crystal & theory & remark & equilibrium wetting angle θ$_{eq}$ [degrees] \\
\hline
Ni(001) on Ta3N5(110) (pseudobrookite structure) & ML-r2SCAN+rVV10 & this method failed a lab check & 99 \\
Sb(0001)–TiO2-terminated BaTiO$_3$(001) (cubic perovskite type) interface & ML-r2SCAN+rVV10 & this method failed a lab check & 50 \\
Pd(111)–SrO-terminated SrTiO$_3$(001) (cubic perovskite type) interface & ML-r2SCAN+rVV10 & this method failed a lab check & 116 \\
Pb(111) on MgGa2O4(001) (spinel structure) & ML-r2SCAN+rVV10 & this method failed a lab check & 94 \\
Pb(001) on ZrSi2(001) (C49 structure) & ML-r2SCAN+rVV10 & this method failed a lab check & 0 \\
Li(110)–Al-terminated Ti$_3$AlC$_2$(0001) (312 MAX type) interface & ML-r2SCAN+rVV10 & this method failed a lab check & 0 \\
Tl(0001) on AlF3(01−12) (rhombohedral trifluoride structure) & ML-r2SCAN+rVV10 & this method failed a lab check & 115 \\
Ir(001)–PtCoO$_2$(01$\bar{1}$2) (delafossite type) interface & ML-r2SCAN+rVV10 & this method failed a lab check & 100 \\